Estimates, from a fitted model

# ML-estimated unit-cell parameter c [Å]; ML-estimated Young modulus [GPa]; ML-estimated volume per atom [Å³/atom]; ML-estimated bulk modulus B [GPa]
K<sub>2.91</sub>Rb<sub>0.09</sub>YbP<sub>2</sub>O<sub>8</sub> (P-3) | 7.94, 82, 14.72, 59
Ba2PH4F13 (P4122) | 8.86, 29.8, 12.72, 28.7
CaIBr (P4/nmm) | 9.06, 21.1, 36.5, 15.1
Zr<sub>2</sub>Sb<sub>2</sub>Pd (P6<sub>3</sub>/mmc) | 10.49, 129, 21.2, 109
YbBr<sub>0.25</sub>Cl<sub>0.75</sub>O (R-3m) | 23.55, 69, 18.44, 48.1
MnZn<sub>2</sub>Sb<sub>2</sub>(PO<sub>4</sub>)<sub>6</sub> (R-3) | 17.15, 107, 12.67, 74
hafnium bromide HfBr (R-3m) | 18.69, 62, 24.4, 44.9
Rb<sub>2</sub>Al<sub>2</sub>As<sub>2</sub>O<sub>7</sub> (P-3m1) | 8.27, 55, 17.12, 39.4
BaFeSbCl (P4/nmm) | 10.61, 58, 26.9, 43.7
FeGaBe2O5 (P63/mmc) | 12.01, 232, 9.33, 184
Na2Be2CaF8 (R-3m) | 17.26, 60, 11.70, 53
Sr2Ho2SiO7 (P-421m) | 5.77, 168, 13.75, 135
thallium calcium tin oxide Tl<sub>2</sub>CaSnO<sub>4</sub> (R3c) | 11.66, 67, 16.71, 54
Ge<sub>0.8</sub>Si<sub>0.2</sub>O<sub>2</sub> (P3<sub>1</sub>21) | 8.12, 76, 12.93, 47.3
rubidium tin vanadium oxide RbSn<sub>4</sub>V<sub>3</sub>O<sub>12</sub> (R3c) | 13.58, 136, 13.46, 105
Gd-Ca-Pd compound GdCaPd<sub>7</sub> (P6<sub>3</sub>/mmc) | 10.32, 129, 16.93, 135
La<sub>10</sub>Se<sub>13.95</sub>S<sub>0.05</sub>O (I4<sub>1</sub>/acd) | 13.53, 77, 26.6, 68
Cu<sub>2</sub>ZnSn<sub>0.61</sub>Ge<sub>0.39</sub>S<sub>4</sub> (I-4) | 10.71, 83, 19.48, 76
potassium lithium selenide K<sub>5</sub>LiSe<sub>3</sub> (P-62c) | 7.96, 25.9, 31.9, 20.5
NdCo4Zn (P6/mmm) | 4.536, 105, 14.71, 113
GeTe3 (I4/mmm) | 10.51, 34.3, 30.5, 25.9
VPdO2 (R-3m) | 18.21, 188, 11.11, 185
RbRhClF<sub>3</sub> (I-42m) | 8.89, 41.7, 18.19, 33.4
CaCo2Sb2 (I4/mmm) | 11.25, 93, 19.52, 63